These calculated values have been blurred a little, so none is exact.

Approximate HSE06+SOC puts the segregation energy from the bulk for B-doped a-Ti₀.₃₃(Si,Ge)0.67/Si₀.₅Ge₀.₅ contact sample 4 (dopant on Si site 1, plane 5, coordination: 1 Ge + 3 Si) at about -0.48 eV.
The approximate HSE06 (VASP, unrelaxed, k points: 2) segregation energy from the bulk for the P-on-Si substitution with 2 Ti and 4 Si neighbours in the film of the a-Ti₀.₅₀Si₀.₅₀-on-Si contact (site 2, sample 8) is about -0.25 eV.
With the approximate HSE06+SOC functional, the segregation energy from the bulk for S for Si in plane 2 (site 2, with 2 Ti and 3 Si as neighbours) at a contact of amorphous Ti0.50Si0.50 on Si, sample 14 works out to about -2.33 eV.
As for As for Si in plane 5 (site 4, with 4 Si as neighbours) at a contact of amorphous Ti0.50Si0.50 on Si, sample 14, the segregation energy from the bulk with approximate r2SCAN (Ansatz, on VASP's structure, cells: 2) comes out at about -0.64 eV.
For Ga for Si in plane 2 (site 1, with 2 Ge and 2 Si as neighbours) at a contact of amorphous Ti0.50(Si,Ge)0.50 on Si0.5Ge0.5, wide sample 7, we find the approximate r2SCAN (Ansatz, on VASP's structure) segregation energy from the bulk to be -0.50 eV.
Density functional theory with approximate r2SCAN (VASP, relaxed) puts the segregation energy from the bulk for B_Ge at the a-Ti₀.₅₀(Si,Ge)0.50/Si₀.₅Ge₀.₅ interface (wide sample 9, plane 2, site 7, neighbors: 1 Ti, 2 Ge, 1 Si) at 0.6 eV.
In this work, the segregation energy from the bulk for In substituting for Si in plane 2 (site 2, 4 Si neighbors) at the a-Ti₀.₃₃Si₀.₆₇/Si interface, sample 4 at the approximate r2SCAN (Ansatz, on VASP's structure, k points: 4, spin orbit: False) level is -0.61 eV.
The entry for the in-film P-on-Si substitution with 7 Ti and 2 Si neighbours at the a-Ti₀.₅₀Si₀.₅₀-on-Si contact (site 19, wide sample 5) records the approximate r2SCAN (Ansatz, unrelaxed) segregation energy from the bulk as -0.83 eV.
The approximate HSE06+SOC number for the segregation energy from the bulk of In substituting for Si in plane 3 (site 1, 4 Si neighbors) at the a-Ti₀.₅₀Si₀.₅₀/Si interface, sample 3 is -1.36 eV.
The entry for P for Ge in the film (site 20, with 7 Ti and 1 Si as neighbours) at a contact of amorphous Ti0.50(Si,Ge)0.50 on Si0.5Ge0.5, wide sample 3 records the approximate HSE06+SOC segregation energy from the bulk as about -1.67 eV.
Based on approximate r2SCAN (VASP, unrelaxed), the segregation energy from the bulk for Sb substituting for Si in plane 3 (site 1, 4 Si neighbors) at the a-Ti₀.₅₀Si₀.₅₀/Si interface, sample 17 is estimated at -0.22 eV.
Checked the approximate r2SCAN (Ansatz, unrelaxed, k points: 2) segregation energy from the bulk for B substituting for Si in plane 3 (site 2, 4 Si neighbors) at the a-Ti₀.₅₀Si₀.₅₀/Si interface, sample 16 and got -0.47 eV.
The approximate r2SCAN (VASP, relaxed) value of the segregation energy from the bulk for P substituting for Si in atomic layer 2 of the interface between amorphous Ti₀.₅₀Si₀.₅₀ and Si (site 4, coordinated by 3 Ti and 3 Si, sample 17) is about -0.35 eV.
